At the ML-r2SCAN+rVV10 level, Y6Ge2BiTe3 (C2/m, no. 12) shows a ħω_p of 2.94 eV.
At the ML-r²SCAN level, Pt7Ga14In7Al8 (P4/m, no. 83) shows a ħω_p of 4.06 eV.